Predictions of a model fitted to DFT:

- Mn2(PO4)(OH) (Pnma): ML-r2SCAN electron m* (∥ c) 0.54 m_0
- Zr7Ag3 (C2/m): ML-r2SCAN −ε1/ε2 at 633 nm 0.25
- LiIn3 (Pm-3m): ML-r2SCAN ε2^inter(1.25 eV) 48.4
- MgIn2Se3S (P1): ML-r2SCAN+rVV10 and r2SCAN maximum squared thickness-shear coupling factor 3.6 %
- Sr4AlGe (P2_1/m): ML-r2SCAN abs. cross section per particle volume (small sphere in water, 700–1350 nm) 6.45 μm²/μm³
- ScPdFe4 (F-43m): ML-r2SCAN elastic stiffness C12 108 GPa
- MgRhGe (P4/nmm): ML-r2SCAN longitudinal sound velocity vL 5.12 km s⁻¹
- HfNbNiCo (F-43m): ML-r2SCAN ε2^inter(3 eV) 17.6